Surrogate-model predictions

Sr on Hf's site next to interstitial Mn in monoclinic HfO2 in P21/c was studied in surrogate HSE06, where its binding energy E_b for Sr_{Hf}⁻² + Mn_{i}⁺¹ ⇌ (Sr_{Hf}–Mn_{i})⁻¹ (energy cost of separating the pair) equals 0.91 eV.